ML-r2SCAN+rVV10 gives Eu(PO3)3 (P21/c) a hydrostatic bulk modulus of 47 GPa.
ML-DFT-r2SCAN predicts that monoclinic Zr₂V₂Mo₂N₃ (P2₁/c, #14) has an elastic constant (C11) of 431 GPa.